Surrogate-model predictions

{"compound": "orthorhombic platinum tetrafluoride (110) with a tetragonal zinc thiogallate (100) overlayer", "method": "estimated r2SCAN+rVV10", "work of separation [J/m²]": 0.84}